Learned estimates of DFT results for materials that may not exist (not calculations):

Within ML-HSE06, Zn2CdSe3 in Cc, No. 9 is found to have a refr. index of 2.47.